Estimates from a network trained on simulations for materials that may not exist.

Formula	Space group	Case	Functional	Remark	Result
stibiocolumbite (NbSbO₄)	-	hydrogen interstitial	ML-DD-RSH-CAM	further charges may be stable	transition level above valence band (0/-1) 3.77 eV
CsUNpO₆	No. 1	-	ML-DFT-r2SCAN	without LO-TO splitting	highest zone-center phonon 773 cm-1
HgSO₄ (112)	No. 63	from the bulk band edges	ML-DFT-r2SCAN	-	ionization potential 7.78 eV
Zn₂TiTe₄	No. 143	-	ML-r2SCAN+rVV10	-	formation energy -0.56 eV/atom